{"compound": "Bi2FeSbO7", "space_group": "Imma", "method": "ML-r²SCAN", "largest site-resolved magnetic moment [μB]": 3.83}